These calculated values have been blurred a little, so none is exact

Task: estimate the approximate HSE06 result for N replacing an O atom beside Fe in place of one Ga atom in monoclinic Ga2O3.
Answer: position of the 0/-1 level above the VBM 2.77 eV